Surrogate-model predictions

Formula & Functional & Remark & Reversible work per unit area to separate the interface into two free surfaces [J/m2] \\
\hline
MgB$_{2}$ (10−11) covered by Ni (001) & ML-r2SCAN+rVV10 & this method has passed no lab check, and failed one on pairs that react & 4.2 \\